Estimated by a model fitted to DFT

estimated r²SCAN+rVV10 run on TaN-terminated Ta2N(−12−11) (ε-Fe2N type) with a Rh(111) overlayer (remark: this method has passed no lab check, and failed one on pairs that react) finished: work of separation = 5.18 J/m²
estimated r²SCAN+rVV10 run on Pm-3m LaZn(100) on P63/mmc Mg(10-10) finished: work of separation = 1.83 J/m²
estimated r²SCAN+rVV10 run on Hf3Si2(100) [P4/mbm]/V6Si5(010) [Ibam] finished: work of separation = 4.01 J/m²
estimated r²SCAN+rVV10 run on F-43m AlSb(110) on Pmna PdP2O6(010) finished: work of separation = 0.76 J/m²
estimated r²SCAN+rVV10 run on HfB2(0001) [P6/mmm]/Cu2O(111) [Pn-3m] (remark: this method failed a lab check: work of separation) finished: work of separation = 4.5 J/m²
estimated r²SCAN+rVV10 run on Ni3S2(10-11) [R32]/LaOBr(001) [P4/nmm] (remark: this method failed a lab check: work of separation) finished: work of separation = 0.67 J/m²
estimated r²SCAN+rVV10 run on CoPt(001) [P4/mmm]/FeNi3(100) [Pm-3m] finished: work of separation = 4.94 J/m²
estimated r²SCAN+rVV10 run on C-terminated WC(0001) (tungsten carbide type) with a Ce(111) overlayer (remark: this method has passed no lab check, and failed one on pairs that react) finished: work of separation = 6.2 J/m²
estimated r²SCAN+rVV10 run on Fm-3m AcH2(110) on Pm-3m LuMg(100) finished: work of separation = 1.48 J/m²
estimated r²SCAN+rVV10 run on YB12(100) [Fm-3m]/Ti3SiC2(0001) [P63/mmc] finished: work of separation = 5.15 J/m²
estimated r²SCAN+rVV10 run on LaPt2(100) [Fd-3m]/WN(10-12) [P-6m2] finished: work of separation = 4.25 J/m²
estimated r²SCAN+rVV10 run on Nb3B2(110) [P4/mbm]/TiGe2(010) [Fddd] finished: work of separation = 3.38 J/m²
estimated r²SCAN+rVV10 run on RhSi(110) [P213]/Mo3Si(100) [Pm-3n] finished: work of separation = 4.1 J/m²
estimated r²SCAN+rVV10 run on Ti2N(101) (anti-rutile type) with a K(110) overlayer (remark: this method has passed no lab check, and failed one on pairs that react) finished: work of separation = 0.78 J/m²
estimated r²SCAN+rVV10 run on Nb4O5(100) [P42/nmc]/CdAs2O6(10-11) [P-31m] (remark: this method failed a lab check: work of separation) finished: work of separation = 3.64 J/m²
estimated r²SCAN+rVV10 run on NbB(010) [Cmcm]/HfB12(100) [Fm-3m] finished: work of separation = 4.96 J/m²